Estimated by a model fitted to DFT

Pm-3n Nb3Au(100) on P42/mnm TaO2(110) by ML-predicted r2SCAN+rVV10 → work of separation 2.59 J/m²